ordered Na0.5Rb0.125K0.375Br [#166] / ML-HSE06 / estimated energy band gap 5.48 eV
YSi<sub>4</sub>Ni<sub>2</sub>Pt<sub>4</sub> [Pmn2<sub>1</sub>, #31] / ML-HSE06 / estimated energy band gap 0.00 eV
magnesium gallium tin nitride MgGa<sub>2</sub>SnN<sub>4</sub> [Cmc2<sub>1</sub>, #36] / ML-HSE06 / estimated energy band gap 2.47 eV
CdAlAsSe [P3m1, #156] / ML-DD-RSH-CAM with spin-orbit coupling / estimated energy band gap 2.16 eV
barium indium tungsten oxide Ba<sub>3</sub>In<sub>2</sub>WO<sub>9</sub> [Immm, #71] / ML-HSE06 / estimated energy band gap 3.98 eV
LaAs2 [Cc] / ML-HSE06 / estimated energy band gap 0.85 eV
zinc iron hafnium oxide ZnFeHfO<sub>4</sub> [Imma, #74] / ML-HSE06 / estimated energy band gap 2.36 eV
AuBa3US6 [R-3c] / ML-HSE06 / estimated energy band gap 2.26 eV
francium sodium tantalum selenide FrNa<sub>2</sub>TaSe<sub>4</sub> [I-42m, #121] / ML-HSE06 / estimated energy band gap 2.95 eV
Zn6GeSi2Te12 [I-42m] / ML-HSE06 / estimated energy band gap 1.09 eV
Y<sub>3</sub>BeC<sub>2</sub>H<sub>2</sub>F [P6<sub>3</sub>mc, #186] / ML-HSE06 / estimated energy band gap 0.98 eV
strontium beryllium germanide Sr<sub>4</sub>Be<sub>4</sub>Ge<sub>19</sub> [I-43m, #217] / ML-HSE06 / estimated energy band gap 0.72 eV